# Machine-learning estimates for possibly hypothetical materials (not simulated directly)

Calculations on the (10-12) surface of Ba3NiTa2O9 in P63/mmc with ML-DFT (r2SCAN) yield a VBM depth below vacuum of 5.10 eV.

With ML-DFT (r2SCAN), we obtain for a (110)-oriented BaMgSc2O5 surface in P4/mmm a VBM depth below vacuum of 4.94 eV.

Calculations on the (101) surface of ThSiS4 in I41/a with ML-DFT (PBEsol) yield a VBM depth below vacuum of 6.28 eV.

Calculations on the (11-1) surface of Be3ZnCd2Se4S2 in P1 with ML-r²SCAN+rVV10 yield a VBM depth below vacuum of 6.30 eV.

Calculations on a (100)-oriented NaLi2Br2ClF12 surface in I4/mcm with ML-r²SCAN+rVV10 yield a VBM depth below vacuum of 8.26 eV.

Calculations on a (100)-oriented AlGe4C4N surface in C2 with ML-DFT (r2SCAN) yield a VBM depth below vacuum of 5.12 eV.

With ML-r²SCAN+rVV10, we obtain for a (100)-oriented Zn2GeTe4 surface in I-4 a VBM depth below vacuum of 5.09 eV.

With ML-r²SCAN+rVV10, we obtain for a (114)-oriented SrIn2GeN4 surface in I-4m2 a VBM depth below vacuum of 4.36 eV.

With ML-r²SCAN+rVV10, we obtain for the (11-2) facet of neodymium orthotantalate (NdTaO4) in P21/c (remark: 4f levels left out) a VBM depth below vacuum of 6.78 eV.

With ML-DFT (r2SCAN), we obtain for the (101) surface of BaBe2N2 in Pnma a VBM depth below vacuum of 2.19 eV.

With ML-DFT (r2SCAN), we obtain for a (0001)-oriented Na3BiNb2O6 surface in P63/mmc a VBM depth below vacuum of 2.66 eV.

Calculations on a (110)-oriented InGaSb2 surface in I-42d with ML-r²SCAN+rVV10 yield a VBM depth below vacuum of 4.72 eV.